Estimates from a network trained on simulations for known or invented materials:

Ba2CdN2 (space group P1)
functional: ML-DFT (r2SCAN)
heat of formation: -0.45 eV/atom